{"formula": "La10MgZr7O30", "sg": "P3, trigonal", "xc": "ML-r²SCAN", "hole eff. mass (ab plane) [m₀]": 5.9}
{"formula": "Na5YW4O16", "sg": "I41/a", "xc": "ML-r²SCAN", "hole eff. mass (ab plane) [m₀]": 13.3}
{"formula": "BaCaScMnIO9", "sg": "P-31c, trigonal", "xc": "ML-r²SCAN", "hole eff. mass (ab plane) [m₀]": 7.4}
{"formula": "BaSrCa4TeO9", "sg": "R-3", "xc": "ML-r²SCAN", "hole eff. mass (ab plane) [m₀]": 3.8}
{"formula": "CsNaS", "sg": "P4/nmm", "xc": "ML-r2SCAN+rVV10", "hole eff. mass (ab plane) [m₀]": 1.66}
{"formula": "Ra3In2S5Br2", "sg": "I4/mmm, tetragonal", "xc": "ML-r²SCAN", "hole eff. mass (ab plane) [m₀]": 0.78}
{"formula": "KTlY2S4", "sg": "P-6m2", "xc": "ML-r²SCAN", "hole eff. mass (ab plane) [m₀]": 1.22}
{"formula": "BaBiNbO6", "sg": "P312, trigonal", "xc": "ML-r²SCAN", "hole eff. mass (ab plane) [m₀]": 5.0}
{"formula": "Rb2PuI2Cl4", "sg": "I4/mmm, tetragonal", "xc": "ML-r2SCAN+U", "hole eff. mass (ab plane) [m₀]": 2.77}
{"formula": "K2CeI6", "sg": "P-31m, trigonal", "xc": "ML-r2SCAN+rVV10", "hole eff. mass (ab plane) [m₀]": 4.3}
{"formula": "ZnPt3(SO4)6", "sg": "R3, rhombohedral", "xc": "ML-r²SCAN", "hole eff. mass (ab plane) [m₀]": 23.4}
{"formula": "In3Zr2F9", "sg": "R-3c, rhombohedral", "xc": "ML-r²SCAN", "hole eff. mass (ab plane) [m₀]": 1.85}